All results below come from a machine-learned surrogate that estimates what the named method would give; none is a calculation or measurement. Some random noise has been added.

Density functional theory with ML-predicted r2SCAN puts the relaxed work of adhesion for a film of Mg(0001) on Ti2N(111) (anti-rutile structure) with an amount of Al equivalent to 0.57 ML at the interface (remark: not checked against measurements) at 1.8 J/m2.
As for the Zn_i defect immediately neighbouring the F_O substitutional defect in monoclinic ZrO2, the defect binding energy (pair and separate parts all uncharged, positive means bound) with ML-predicted HSE06 comes out at 0.1 eV.
What does ML-predicted HSE06 give for the pair stabilization energy (energy saved by combining two neutral defects into a neutral complex) of the nearest-neighbour configuration of an extra Mn atom between lattice sites and Zn at a site normally held by Ge in GeO2 (P3121)? 7.0 eV.
We consider substitutional Mg on the Ge site at the boundary between Ge(001) and a film of VRh3 (remark: an idealized interface), for which the ML-predicted r2SCAN segregation energy (final minus initial energy as the dopant leaves the semiconductor interior for the best interface site) is -2.18 eV.
The binding energy (separated minus paired, all defects neutral) obtained with ML-predicted HSE06 for one Bi atom in place of a host Si atom immediately neighbouring the S interstitial in SiC (P63mc) is about 2.28 eV.
In the ML-predicted r2SCAN+rVV10 description of W(110) in contact with S-ended Ti2SC(0001) (211 MAX structure) across an interface containing O at 11.3 atoms per nm² (remark: this method has passed no lab check, and failed one on pairs that react), the relaxed film-substrate work of separation is 0.60 J/m².
Method: ML-predicted r2SCAN; property: interfacial dopant segregation energy; structure: substitutional N on the Si site at the buried interface of Ca-covered Si(001) (remark: an idealized interface); value: about -2.80 eV.
For the Pt(111)-on-GeO2(110) (rutile structure) interface carrying Cl impurities at 9.8e14 cm⁻² (remark: this method failed a lab check: a work of adhesion's change between two substrates), the interfacial work of separation (both surfaces relaxed, impurity retained by the one that binds it more strongly) expected from ML-predicted r2SCAN+rVV10 is 0.7 J/m2.
Method: ML-predicted r2SCAN+rVV10; property: separation energy per unit area (after relaxation, impurity kept on the side that minimizes the energy); structure: Sb(0001) bonded to B-ended ScB2(11-21) (aluminium diboride structure) with H at a dose of 1.9e14 cm^-2 in between (remark: this method has passed no lab check, and failed one on pairs that react); value: 1.07 J/m2.
The ML-predicted HSE06 data give the neutral-state binding energy for the Au interstitial and the Mo interstitial in adjacent positions in the silicon lattice as about 1.1 eV.
What does ML-predicted r2SCAN+rVV10 give for the relaxed separation work (lower of the values for leaving the impurity on the film or on the substrate) of the TiN(001)/WSi2(001) (molybdenum disilicide structure) interface with 1.2e15 Mn atoms per square centimetre (remark: this method has passed no lab check, and failed one on pairs that react)? 4.4 J/m².
We consider a single Pd interstitial and one Ca atom in place of a host Be atom side by side in BeO, for which the ML-predicted HSE06 association energy (energy released on pairing, with all species neutral) is 1.2 eV.
Method: ML-predicted HSE06; property: pair binding energy (neutral charge states, negative if unbound); structure: a pair of adjacent defects in SiGe (F-43m) comprising a single vanadium atom replacing Ge and a single Li atom replacing Si; value: about 2.86 eV.
We consider the amorphous Ga2O3/Si(001) interface with the Zn interstitial (remark: an idealized interface; a learned potential made the glass), for which the ML-predicted r2SCAN segregation energy (dopant energy at the best interface site minus that inside the semiconductor) is -1.5 eV.
Our ML-predicted HSE06 estimate of the neutral complex binding energy for an interstitial Ti atom and P substituting for Ge side by side in germanium is 0.8 eV.
Turning to Pb(111) on berlinite-type AlPO4(10-12) with Cl at 7.4 atoms per nm² where the two meet (remark: this method failed a lab check: a work of adhesion's change between two substrates), the ML-predicted r2SCAN+rVV10 relaxed adhesion energy (work per area to split the interface, minimized over which surface keeps the impurity) amounts to 0.3 J/m².
